# Surrogate-model predictions for possibly hypothetical materials (not first-principles results)

Calculations on the (11-1) face of KC<sub>6</sub>O<sub>3</sub>NH<sub>2</sub>Cl<sub>2</sub> (space group P-1, triclinic) with ML-r²SCAN+rVV10 yield an ionization potential of 5.49 eV.
With ML-r²SCAN+rVV10, we obtain for 1L HfS<sub>2</sub> contacted by Ir(100) a W<sub>ad</sub> (unrelaxed) of 2.03 J/m^2.
With ML-r²SCAN, we obtain for La<sub>5</sub>PtSb<sub>2</sub> (space group Pbam, orthorhombic) a ħω_p of 1.76 eV.
Calculations on the interface of Ge<sub>0.40625</sub>Si<sub>0.59375</sub> with Ge<sub>0.1875</sub>Si<sub>0.8125</sub>, strained to Si<sub>0.6875</sub>Ge<sub>0.3125</sub> (001) with ML-HSE06 with spin–orbit coupling (remark: this method failed a lab check) yield a valence band discontinuity ΔE<sub>v</sub> (positive if higher in Si<sub>0.59375</sub>Ge<sub>0.40625</sub>) of 0.17 eV.